Estimates, from a fitted model

For each compound: ML-estimated energy gap [eV]; ML-estimated Debye temperature θ_D [kelvin]; ML-estimated modulus of rigidity [GPa]
BaSr4O5 | 4.92 382 52
SmCrSb2O8 | 2.58 464 79
Ir0.66Sn0.34O2 | 1.04 453 91
Mo0.7Sn0.3O2 | 0.87 534 87
Ca8B12In10O41 | 4.73 477 49.0
AlSb0.1As0.9 | 1.93 378 41.0
Al0.12Ga0.88As | 1.55 342 45.3
CsZn0.2W1.8O6 | 3.41 271 34.5